compound	space group	method	estimated electronic band gap [eV]
HfFe6Sn2Ge2	R-3m	ML-HSE06	0.00
K3IO5	P4/nmm	ML-HSE06	3.34
Rb2Te3	Pnma	ML-HSE06	1.33
Mg2FePaO6	P2_1/c	ML-HSE06	3.57